Compound  Space group  System  Method  Remark  Result
amorphous Si75Mg25 oxynitride with 40% N  -  -  ML-r²SCAN  a learned potential made the glass  predicted band gap (tail states included) 3.38 eV
Ca₃P₂O₈  Cmce, No. 64  Ca and P on each other's sites, charge: 0  ML-r²SCAN  -  energy required to interchange two atoms on nearby lattice sites 6.63 eV
Rb₂Mo₃O₉(SeO₃)  R3m, No. 160  -  ML-r²SCANh  -  formation energy per atom -1.94 eV/atom
SrHI bilayer  -  -  ML-r²SCAN+rVV10  this method failed a lab check  work of adhesion 0.251 J/m^2
Bi₂TeSCl₂  P3m1, No. 156  -  ML-HSE06, on the structure from r²SCAN+rVV10  -  high-frequency dielectric constant (HSE06) 7.41
amorphous Si82Al13B5 oxynitride with 46% N  -  -  ML-r²SCAN with HSE06's shift  a learned potential made the glass; this method failed a lab check  predicted Tauc band gap 5.23 eV
AuSn₅Se₄  I4/m, No. 87  -  ML-r²SCAN+rVV10  -  shear modulus 23.5 GPa
bcc chromium  -  dilute Mg solute  ML-r²SCAN  -  heat of solution with respect to the pure elemental solute 1.29 eV